At the ML-r2SCAN meta-GGA level, Be7V4ZnO18 (P-3c1, trigonal) (at 300 K) shows a lattice thermal diffusivity (D_lat) of 3.39 mm²/s.